# Approximate values from a learned model for materials that may not exist (not first-principles results)

Q: What does ML-DFT-r2SCAN give for the neutral V_Rh defect in YSc4Rh5 (space group P4/mmm) (Rh-rich)?
A: The formation energy E_f is 1.96 eV.